{"compound": "NaPb2CsCl6", "space_group": "R3", "method": "ML-r²SCAN+rVV10", "formation energy from the elements [eV atom⁻¹]": -1.7}
{"compound": "ZnGe2SiO5", "space_group": "I4mm", "method": "ML-r²SCAN+rVV10", "formation energy from the elements [eV atom⁻¹]": -1.8}
{"compound": "amorphous LaNbTiOx (La:Nb:Ti = 48:31:21)", "method": "ML-r²SCAN with HSE06's shift", "remark": "a learned potential made the glass; this method failed a lab check", "estimated Tauc band gap [eV]": 4.6}
{"compound": "tantalum chromium hydride (Ta2CrH2)", "space_group": "I4/mmm", "method": "ML-DFT (r2SCAN)", "formation energy from the elements [eV atom⁻¹]": -0.1}
{"compound": "Cu6Zn6Yb4Ba6Te11O13", "space_group": "P-1", "method": "ML-DFT (r2SCAN)", "estimated energy gap [eV]": 0.0}
{"compound": "CaZnO2(100) [Pnma] contacted by RhTe(10-11), fit 2", "method": "ML-r²SCAN+rVV10 with HSE06 band edges", "remark": "this method failed a lab check", "E_c − E_F at the interface [eV]": 2.2}
{"compound": "amorphous As–P–S (11 at.% As, 17 at.% P and 72 at.% S)", "method": "ML-r²SCAN+rVV10", "remark": "a learned potential made the glass", "formation energy per atom (E_form) [eV atom⁻¹]": -0.1}
{"compound": "amorphous Sc-Ta-O-N (cation ratio Sc:Ta = 72:28, N/(N+O) = 0.17)", "method": "ML-DFT (r2SCAN)", "remark": "a learned potential made the glass", "formation energy per atom (ΔE_f) [eV atom⁻¹]": -2.9}
{"compound": "amorphous Al66Si34 oxynitride with 17% N", "method": "ML-DFT (r2SCAN)", "remark": "a learned potential made the glass", "estimated band gap including tail states [eV]": 3.6}
{"compound": "Sc-Ga-Sn compound Sc2Ga10Sn", "space_group": "Fmmm", "method": "ML-DFT (r2SCAN)", "plasma energy ħω_p [eV]": 5.2}
{"compound": "Al2FeGeO6", "space_group": "P1", "method": "ML-r²SCAN+U", "effective mass of holes [m_e]": 29}
{"compound": "zirconium niobium nitride (ZrNbN)", "space_group": "P4/nmm", "system": "(001)-oriented surface", "method": "ML-r²SCAN+rVV10", "WF [eV]": 2.9}
{"compound": "In0.875Ga0.125As0.5Sb0.5/InxGa1−xAs (x = 0.625) heterojunction (substrate: In0.0625Ga0.9375Sb(110))", "method": "ML-HSE06 + SOC", "remark": "this method failed a lab check", "CBO (In0.625Ga0.375As relative to In0.875Ga0.125As0.5Sb0.5) [eV]": -0.5}
{"compound": "calcium arsenide (Ca5As4)", "space_group": "I4/m", "system": "calcium interstitial migration, path: the easiest", "method": "ML-r²SCAN on a learned potential's paths", "migration energy ΔE_m [eV]": 0.4}
{"compound": "Ca2LaTaO6", "space_group": "R-3", "system": "(11-20) surface", "method": "an ML model of the study of adsorption in HSE06 (starting from r²SCAN's structures)", "HSE06 ΔE_ads(N) [eV]": 1.8}
{"compound": "P63/mmc Tb(0001) on R3m GeTe(11-20)", "method": "ML-r²SCAN+rVV10 with HSE06 band edges", "remark": "this method failed a lab check; 4f levels left out", "E_c − E_F at the interface [eV]": 0.4}
{"compound": "In(101) on top of B2O3(01−11)", "method": "ML-r²SCAN+rVV10 with HSE06 band edges", "E_c − E_F at the interface [eV]": 2.7}
{"compound": "C18H20MnN4O8", "space_group": "P-1", "method": "ML-DFT (r2SCAN)", "static dielectric constant κ": 4.7}
{"compound": "LiYTeO", "space_group": "R-3m", "system": "(10-110)-oriented surface, from the bulk band edges", "method": "ML-r²SCAN+rVV10", "valence band maximum below the vacuum level [eV]": 4.5}
{"compound": "ZnCrCl5", "space_group": "C2/c", "method": "ML-r²SCAN+U and HSE06", "static dielectric constant κ": 5.8}
{"compound": "Cu(001) on LaGaO3(010) (orthorhombic perovskite structure)", "method": "ML-r²SCAN+rVV10 with HSE06 band edges", "E_c − E_F at the interface [eV]": 2.8}
{"compound": "AlHTe", "space_group": "P3m1", "method": "ML-r²SCAN+rVV10", "average electron effective mass [m_e]": 0.4}
{"compound": "RbF(100)/GaP(100) heterostructure", "method": "ML-r²SCAN+rVV10 with HSE06 band edges", "VBO (RbF relative to GaP) [eV]": -4.8}
{"compound": "Cu3Ge2Si3P6", "space_group": "I-43m", "method": "ML-DD-r²SCANH", "estimated energy gap [eV]": 0.9}